# ML estimates for materials that may not exist (not calculations)

Calculations on the amorphous SiO2/HfO2 interface modified by an oxide layer of 75 at.% P and 25 at.% Al on a cation basis with ML-r2SCAN (remark: a learned potential made the glass; this method failed a lab check; the HfO2 is largely crystalline) yield a threshold shift of -0.281 V. With ML-r2SCAN, we obtain for an amorphous SiO2/HfO2 stack with an oxide layer whose cations are 50% dysprosium and 50% yttrium at a combined areal density of 10.9×10¹⁴ cm⁻² (remark: a learned potential made the glass; this method failed a lab check; the HfO2 is largely crystalline) a threshold shift of -0.390 V. Calculations on amorphous SiO2/HfO2 with an oxide layer of 50% Ta and 50% Ce, at 10.9×10¹⁴ cations/cm² with ML-r2SCAN (remark: a learned potential made the glass; this method failed a lab check; the HfO2 is largely crystalline) yield a threshold shift of -0.434 V. With ML-r2SCAN, we obtain for the amorphous SiO2/HfO2 interface modified by an oxide layer of 75 at.% Ca and 25 at.% Sc on a cation basis (remark: a learned potential made the glass; this method failed a lab check; the HfO2 is largely crystalline) a threshold shift of -0.694 V. Calculations on the amorphous SiO2/HfO2 interface modified by an oxide layer of 50 at.% Li and 50 at.% Ta on a cation basis with ML-r2SCAN (remark: a learned potential made the glass; this method failed a lab check; the HfO2 is largely crystalline) yield a threshold shift of -0.634 V. Calculations on the amorphous SiO2/HfO2 interface modified by an oxide layer of 50 at.% In and 50 at.% Tl on a cation basis with ML-r2SCAN (remark: a learned potential made the glass; this method failed a lab check; the HfO2 is largely crystalline) yield a threshold shift of -0.779 V. With ML-r2SCAN, we obtain for the amorphous SiO2/HfO2 interface modified by an oxide layer of 75 at.% Sn and 25 at.% V on a cation basis (remark: a learned potential made the glass; this method failed a lab check; the HfO2 is largely crystalline) a threshold shift of -0.080 V. Calculations on the amorphous SiO2/HfO2 interface modified by an oxide layer of 75 at.% Te and 25 at.% Ti on a cation basis with ML-r2SCAN (remark: a learned potential made the glass; this method failed a lab check; the HfO2 is largely crystalline) yield a threshold shift of -0.784 V. Calculations on amorphous SiO2/HfO2 with an oxide layer of Ga, at 3.6×10¹⁴ cations/cm² with ML-r2SCAN (remark: a learned potential made the glass; this method failed a lab check; the HfO2 is largely crystalline) yield a threshold shift of 0.134 V. Calculations on the amorphous SiO2/HfO2 interface modified by an oxide layer of 75 at.% Ta and 25 at.% Ce on a cation basis with ML-r2SCAN (remark: a learned potential made the glass; this method failed a lab check; the HfO2 is largely crystalline) yield a threshold shift of -0.384 V. Calculations on the amorphous SiO2/HfO2 interface modified by an oxide layer of 75 at.% Ac and 25 at.% Nb on a cation basis with ML-r2SCAN (remark: a learned potential made the glass; this method failed a lab check; the HfO2 is largely crystalline) yield a threshold shift of -0.502 V. Calculations on the amorphous SiO2/HfO2 interface modified by an oxide layer of 75 at.% Zr and 25 at.% La on a cation basis with ML-r2SCAN (remark: a learned potential made the glass; this method failed a lab check; the HfO2 is largely crystalline) yield a threshold shift of -0.257 V. Calculations on amorphous SiO2/HfO2 with an oxide layer of 50% Al and 50% Sc with ML-r2SCAN (remark: a learned potential made the glass; this method failed a lab check; the HfO2 is largely crystalline) yield a threshold shift of -0.018 V. Calculations on the amorphous SiO2/HfO2 interface modified by an oxide layer of 75 at.% Ca and 25 at.% Ag on a cation basis with ML-r2SCAN (remark: a learned potential made the glass; this method failed a lab check; the HfO2 is largely crystalline) yield a threshold shift of -1.034 V. With ML-r2SCAN, we obtain for SmO_x-inserted amorphous SiO2/HfO2 at a cation dose of 3.6×10¹⁴ cm⁻² (remark: a learned potential made the glass; this method failed a lab check; the HfO2 is largely crystalline) a threshold shift of -0.492 V. Calculations on amorphous SiO2/HfO2 with an oxide layer of 50% V and 50% Ge with ML-r2SCAN (remark: a learned potential made the glass; this method failed a lab check; the HfO2 is largely crystalline) yield a threshold shift of -0.169 V. With ML-r2SCAN, we obtain for the amorphous SiO2/HfO2 interface modified by an oxide layer of 75 at.% W and 25 at.% P on a cation basis (remark: a learned potential made the glass; this method failed a lab check; the HfO2 is largely crystalline) a threshold shift of -0.269 V. With ML-r2SCAN, we obtain for amorphous SiO2/HfO2 with an oxide layer of 75% Lu and 25% B (remark: a learned potential made the glass; this method failed a lab check; the HfO2 is largely crystalline) a threshold shift of -0.204 V. Calculations on the amorphous SiO2/HfO2 interface modified by an oxide layer of 75 at.% Al and 25 at.% Lu on a cation basis with ML-r2SCAN (remark: a learned potential made the glass; this method failed a lab check; the HfO2 is largely crystalline) yield a threshold shift of 0.025 V. Calculations on amorphous SiO2/HfO2 with an oxide layer of 75% Al and 25% Sr with ML-r2SCAN (remark: a learned potential made the glass; this method failed a lab check; the HfO2 is largely crystalline) yield a threshold shift of -0.286 V. With ML-r2SCAN, we obtain for the amorphous SiO2/HfO2 interface modified by an oxide layer of 75 at.% Ca and 25 at.% Ta on a cation basis (remark: a learned potential made the glass; this method failed a lab check; the HfO2 is largely crystalline) a threshold shift of -0.703 V. Calculations on the amorphous SiO2/HfO2 interface modified by an oxide layer of 75 at.% Po and 25 at.% Lu on a cation basis with ML-r2SCAN (remark: a learned potential made the glass; this method failed a lab check; the HfO2 is largely crystalline) yield a threshold shift of -0.772 V. With ML-r2SCAN, we obtain for amorphous SiO2/HfO2 with an oxide layer of 50% Ca and 50% P (remark: a learned potential made the glass; this method failed a lab check; the HfO2 is largely crystalline) a threshold shift of -0.561 V.